CsMoO₆P (Fddd, no. 70), (013)-oriented surface, from the bulk band edges | ML-r2SCAN | valence band maximum below the vacuum level: 7.54 eV
BaTi₀.₅Sn₀.₅O₃–potassium tantalate heterointerface grown on Ba₀.₅Sr₀.₅TiO₃(001) | an ML model of a dielectric-dependent hybrid with spin–orbit coupling (remark: this method failed a lab check) | conduction band offset (KTaO₃ relative to BaSn₀.₅Ti₀.₅O₃): -1.17 eV